{"formula": "Tl3Ru2Cl9", "sg": "P63/mmc", "xc": "ML-r2SCAN+rVV10", "heat of formation [eV atom⁻¹]": -1.03}